Estimated by a model fitted to DFT

ML-estimated r2SCAN predicts that Se in interstitial configuration with charge +2 in bixbyite Y2O3 has a rate-limiting migration barrier of 1.58 eV.